{"compound": "amorphous Ta₀.₆₁Si₀.₂₁B₀.₁₈Ox", "method": "ML-r2SCAN+rVV10", "remark": "a learned potential made the glass", "density [g/cm³]": 5.62}
{"compound": "amorphous AlBaLaOx (Al:Ba:La = 88:6:6)", "method": "ML-r2SCAN+rVV10", "remark": "a learned potential made the glass", "density [g/cm³]": 3.58}
{"compound": "amorphous Ta₀.₆₂Hf₀.₂₁Si₀.₁₂Zr₀.₀₅Ox", "method": "ML-r2SCAN+rVV10", "remark": "a learned potential made the glass", "density [g/cm³]": 7.17}
{"compound": "amorphous In₀.₃₂Zn₀.₃Ga₀.₂₆Mg₀.₁₂Ox", "method": "ML-r2SCAN+rVV10", "remark": "a learned potential made the glass", "density [g/cm³]": 5.72}
{"compound": "amorphous Au–Ni–P (55 at.% Au, 19 at.% Ni and 26 at.% P)", "method": "ML-DFT-r2SCAN", "remark": "a learned potential made the glass", "density [g/cm³]": 12.63}
{"compound": "amorphous Si-B-Al-O-N (cation ratio Si:B:Al = 50:29:21, N/(N+O) = 0.47)", "method": "ML-r2SCAN+rVV10", "remark": "a learned potential made the glass", "density [g/cm³]": 2.59}
{"compound": "amorphous Hf-O-N (N/(N+O) = 0.28)", "method": "ML-r2SCAN+rVV10", "remark": "a learned potential made the glass", "density [g/cm³]": 9.93}
{"compound": "amorphous Hf₀.₄₃Y₀.₃₆B₀.₂₁Ox", "method": "ML-r2SCAN+rVV10", "remark": "a learned potential made the glass", "density [g/cm³]": 6.76}
{"compound": "amorphous Sn₀.₄₉P₀.₂₈Si₀.₂₃Ox", "method": "ML-r2SCAN+rVV10", "remark": "a learned potential made the glass", "density [g/cm³]": 4.24}
{"compound": "amorphous Ta–As–Sb–Te (12 at.% Ta, 16 at.% As, 9 at.% Sb and 63 at.% Te)", "method": "ML-r2SCAN+rVV10", "remark": "a learned potential made the glass", "density [g/cm³]": 5.99}
{"compound": "amorphous Hf₀.₆₄W₀.₂Ta₀.₁₆Ox", "method": "ML-r2SCAN+rVV10", "remark": "a learned potential made the glass", "density [g/cm³]": 8.13}
{"compound": "amorphous Nb–Te (42 at.% Nb and 58 at.% Te)", "method": "ML-r2SCAN+rVV10", "remark": "a learned potential made the glass", "density [g/cm³]": 6.14}
{"compound": "amorphous Zr-Al-O-N (cation ratio Zr:Al = 86:14, N/(N+O) = 0.27)", "method": "ML-r2SCAN+rVV10", "remark": "a learned potential made the glass", "density [g/cm³]": 5.31}
{"compound": "amorphous Si₀.₄₂B₀.₄₂Ti₀.₁₆Ox", "method": "ML-r2SCAN+rVV10", "remark": "a learned potential made the glass", "density [g/cm³]": 2.27}
{"compound": "amorphous Al82B9Fe6Cr3", "method": "ML-DFT-r2SCAN", "remark": "a learned potential made the glass", "density [g/cm³]": 3.45}
{"compound": "amorphous In₀.₃₉Ga₀.₂₄Hf₀.₂₁Zn₀.₁₆Ox", "method": "ML-r2SCAN+rVV10", "remark": "a learned potential made the glass", "density [g/cm³]": 6.95}
{"compound": "amorphous Y55Ti29Al16 oxide", "method": "ML-r2SCAN+rVV10", "remark": "a learned potential made the glass", "density [g/cm³]": 4.61}
{"compound": "amorphous Co–Nb–B (56 at.% Co, 16 at.% Nb and 28 at.% B)", "method": "ML-DFT-r2SCAN", "remark": "a learned potential made the glass", "density [g/cm³]": 8.21}
{"compound": "amorphous Co–Pt–P (54 at.% Co, 20 at.% Pt and 26 at.% P)", "method": "ML-DFT-r2SCAN", "remark": "a learned potential made the glass", "density [g/cm³]": 10.65}
{"compound": "amorphous Fe–Ga–P (72 at.% Fe, 8 at.% Ga and 20 at.% P)", "method": "ML-DFT-r2SCAN", "remark": "a learned potential made the glass", "density [g/cm³]": 7.17}
{"compound": "amorphous Si-Zr-O-N (cation ratio Si:Zr = 93:7, N/(N+O) = 0.64)", "method": "ML-r2SCAN+rVV10", "remark": "a learned potential made the glass", "density [g/cm³]": 3.07}
{"compound": "amorphous Hf₀.₇₅Al₀.₂Mg₀.₀₅Ox", "method": "ML-r2SCAN+rVV10", "remark": "a learned potential made the glass", "density [g/cm³]": 8.34}
{"compound": "amorphous Ge26Zn28Se46", "method": "ML-r2SCAN+rVV10", "remark": "a learned potential made the glass", "density [g/cm³]": 4.86}
{"compound": "amorphous Si₀.₆₇Ca₀.₁₄B₀.₁₁Ti₀.₀₈Ox", "method": "ML-r2SCAN+rVV10", "remark": "a learned potential made the glass", "density [g/cm³]": 2.44}